Estimated by a model fitted to DFT

Crystal & Functional & Remark & Separation work [J m⁻²] \\
\hline
Pm-3m TbHg(111) on Fd-3m Ge(111) & ML-estimated r2SCAN+rVV10 & this method failed a lab check: work of separation & 2.3 \\
P6/mmm MgB2(10-11) on P63/mmc Na3Sb(0001) & ML-estimated r2SCAN+rVV10 & this method failed a lab check: work of separation & 0.73 \\
Ba$_{3}$SnO (100) (Pm$\bar{3}$m)/ZrOS (100) (P2$_{1}$3) junction & ML-estimated r2SCAN+rVV10 & this method failed a lab check: work of separation & 2.59 \\
LiPd (10$\bar{1}$1) (P$\bar{6}$m2)/ZrSi$_{2}$ (010) (Cmcm) junction & ML-estimated r2SCAN+rVV10 & - & 3.5 \\
Ta$_{3}$B$_{2}$ (110) (P4/mbm)/SnSe$_{2}$ (0001) (P$\bar{3}$m1) junction & ML-estimated r2SCAN+rVV10 & this method failed a lab check: work of separation & 3.39 \\
Ag$_{2}$SiO$_{3}$ (001) (P2$_{1}$2$_{1}$2$_{1}$)/BiF$_{3}$ (100) (Pnma) junction & ML-estimated r2SCAN+rVV10 & - & 1.11 \\
P-4m2 Ga2AsP(100) [zincblende (110)] on Cmme Pb2OClF(010) & ML-estimated r2SCAN+rVV10 & - & 0.56 \\
BAsO$_{4}$ (100) (I$\bar{4}$)/CaBr$_{2}$ (010) (Pnnm) junction & ML-estimated r2SCAN+rVV10 & - & 0.65 \\
In (110) (I4/mmm)/LaPb$_{3}$ (100) (Pm$\bar{3}$m) junction & ML-estimated r2SCAN+rVV10 & - & 1.19 \\
GaAs (100) (F$\bar{4}$3m)/Ga$_{2}$AsP (001) (P$\bar{4}$m2) [zincblende (100)] junction & ML-estimated r2SCAN+rVV10 & - & 2.81 \\
NiSi$_{2}$ (110) (Fm$\bar{3}$m)/NbTe$_{4}$ (110) (P4/mcc) junction & ML-estimated r2SCAN+rVV10 & - & 0.71 \\
ScSb (100) (Fm$\bar{3}$m)/Al$_{2}$O$_{3}$ (0001) (R$\bar{3}$c) junction & ML-estimated r2SCAN+rVV10 & this method failed a lab check: work of separation & 1.1 \\